Q: What does ML-r²SCAN give for YLu2Ge2 (C2/m)?
A: The formation enthalpy is -0.85 eV per atom.

Task: estimate the ML-r²SCAN result for Ga2ZnZr3Ta3 (P-62m).
Answer: formation enthalpy -0.31 eV per atom

Q: What does ML-r²SCAN give for PtBa2Ge (P2_1/m)?
A: The formation enthalpy is -0.78 eV per atom.

Task: estimate the ML-r²SCAN result for NaGaO2 (Pna21).
Answer: formation enthalpy -2.06 eV per atom